# Predictions of a model fitted to DFT

Crystal; Symmetry; Theory; Interband part of Im ε(ω) at a photon energy of 1 eV
Ca4Cr7Ge6; C2/m; ML-r2SCAN; 18
orthorhombic Ir-Pd-Al compound IrPd5Al6; Immm, no. 71; ML-r2SCAN; 14
trigonal CGa2NNb4; P-3m1, no. 164; ML-r2SCAN; 30
tetragonal Y-V-Rh compound YVRh2; P4/mmm, no. 123; ML-r2SCAN; 41
tetragonal Ba-Sr-Y-In compound Ba3SrY8In24; I4/mmm, no. 139; ML-r2SCAN; 39
orthorhombic Fe3MgS22Ta9Y6; Cmcm, no. 63; ML-r2SCAN; 6
tetragonal La4ZrN5 (lanthanum zirconium nitride); I4, no. 79; ML-r2SCAN; 1.9
tetragonal PrNiRhAs2 (praseodymium nickel rhodium arsenide); P4/nmm, no. 129; ML-r2SCAN; 31
tetragonal Mn9SnP2 (manganese tin phosphide); P4/mmm, no. 123; ML-r2SCAN; 32
orthorhombic LaSbSi3; Cmmm, no. 65; ML-r2SCAN; 41
orthorhombic Y-Mg-Ga-Sr compound YMgGaSr; Pmmm, no. 47; ML-r2SCAN; 26
tetragonal Ca2OSb2Sc2; I-4m2, no. 119; ML-r2SCAN; 10
rhombohedral Eu-Sc-Rh compound EuSc3Rh4; R-3m, no. 166; ML-r2SCAN; 37
tetragonal Cu-Au-Sn compound CuAu6Sn; P4/mmm, no. 123; ML-r2SCAN; 31
Ca2PtLu3; Fmmm; ML-r²SCAN+rVV10; 30
Ti3Ru2Ag; P4/mmm; ML-r2SCAN; 29
tetragonal Sr-Sc-Ag compound SrScAg; P4/nmm, no. 129; ML-r2SCAN; 22
SrMg2Au2; I4/mmm; ML-r2SCAN; 29
hexagonal Nb-Mo-Ir compound NbMoIr6; P-6m2, no. 187; ML-r2SCAN; 35
orthorhombic Y-Rh-Zn compound Y3Rh3Zn; Cmcm, no. 63; ML-r2SCAN; 35
MgNi4P2; Cmmm; ML-r2SCAN; 34
La2Y10Cu17Sn8; R3; ML-r2SCAN; 28
Sr2Rh3Sb; R-3m; ML-r2SCAN; 37
Ga12Sn3Sb; P4/mmm; ML-r2SCAN; 67